Surrogate-model predictions

- monoclinic HfO2 (space group P21/c), interstitial H next to interstitial vanadium (V, which isn't a vacancy): surrogate HSE (remark: shallow levels aren't counted) E(+3/+2) - E_VBM 2.89 eV